{"compound": "Si₂₄.₂La₇.₂Ca₄.₇O₆₃.₉ glass", "method": "ML-r2SCAN+rVV10", "remark": "a learned potential made the glass", "mass density [g cm⁻³]": 3.39}
{"compound": "SrLaCuN₂", "space_group": "Cmmm, orthorhombic", "method": "ML-r²SCAN", "bulk resistivity at room temperature [micro-ohm cm]": 63}
{"compound": "RuSb₂(101) [Pnnm] covered by ZnSiN₂(100) [Pna2₁]", "method": "ML-r2SCAN+rVV10", "remark": "this method failed a lab check", "work of separation (WoS) [J/m²]": 1.72}
{"compound": "CsHgAsSe₃", "space_group": "P2₁/c, monoclinic", "method": "ML-HSE06", "estimated E_g [eV]": 2.34}